Predictions of a model fitted to DFT for known or invented materials (not first-principles results):

With ML-r²SCAN, we obtain for rhombohedral GaAl3N4 (R3m) an electron effective mass of 0.30 m0.
With an ML model of a dielectric-dependent hybrid + SOC, we obtain for the β-Al0.75In0.5Ga0.75O3/β-Ga2O3 interface, (−201) orientation, at the in-plane lattice constant of β-Al1.25In0.5Ga0.25O3 (remark: this method failed a lab check) a conduction band discontinuity ΔEc (positive if higher in β-Ga2O3) of -0.28 eV.
With ML-r2SCAN+rVV10, we obtain for an orthorhombic SnS(100)/orthorhombic PtGeSe(100) junction, coincidence cell 3 (remark: this method failed a lab check) a work per unit area to separate the interface into two free surfaces of 0.69 J/m².
With ML-r²SCAN, we obtain for LaCa2NbN4 (Pmn21) (at 300 K) an isotope-pure lattice thermal conductivity (LTC) of 8.2 W/m-K.
Calculations on the (100) facet of orthorhombic Gd2NF3 (Pbcn) with ML-r²SCAN yield an E_surf of 0.65 J/m².
With ML-r2SCAN+rVV10, we obtain for an orthorhombic YAlO3(100)/orthorhombic LaRh(010) junction (remark: this method failed a lab check) a work per unit area to separate the interface into two free surfaces of 1.47 J/m².
Calculations on the (100) facet of cubic Tb3InC (Pm-3m) with ML-GGA-PBEsol yield an E_vac − EF of 3.17 eV.
With ML-r2SCAN with HSE06 band edges, we obtain for Cl on O's site in SrTeO4 (I41/a) (remark: further charges may be stable) a donor level (+1/0) above Ev of 2.92 eV.